Estimates, from a fitted model

# ML-estimated band gap [electronvolts]; ML-estimated Debye temperature [kelvins]; ML-estimated formation enthalpy per atom [eV/atom]; ML-estimated average atomic volume [Å³ per atom]; ML-estimated bulk modulus K [gigapascals]
Na₁.₉₈Au₀.₀₂Ga₂GeS₆ 3.2 249 -0.98 23.3 27.6
Cl₁₂CuRb₄Sb₂ 1.3 165 -1.51 29.6 17.4
Ce2RuO6 1.3 407 -2.78 12.81 163
Sr₂Bi₀.₉₄Sb₀.₀₆InS₅ 2.2 241 -1.38 25.2 51
Ba₀.₉Sr₀.₁Ga₂GeSe₆ 2.4 213 -1.00 26.7 37.1
Al2Fe3Si3O4.8Te7.2 1.7 210 -1.13 23.1 32.3
Bi₂NiI₂O₁₁ 2.5 312 -0.77 13.26 94
In₀.₉₆Al₀.₀₄N (F4̄3m) 1.0 389 -0.14 15.22 132
PtCu0.2Fe0.8O2 0.8 367 -1.09 11.26 223
Ar₀.₉₇Pb₀.₀₃ 11.7 92.1 -1.03 37.7 3.02
Pb0.59Sn0.41S 1.0 202 -0.52 25.3 41.7
Tb5V6Bi3SeO26 2.4 380 -2.65 13.21 113
Cu₂ZnSn₀.₆Ge₀.₄S₄ 1.7 322 -0.58 19.48 76
Ho₂Se₀.₀₅S₂.₉₅ 2.7 285 -2.34 22.7 81
Pb₂.₃₆Sn₀.₆₄O₄ 2.5 216 -1.34 16.72 53
KTi₀.₉₇Sn₀.₀₃AsO₅ 3.2 444 -2.36 14.45 72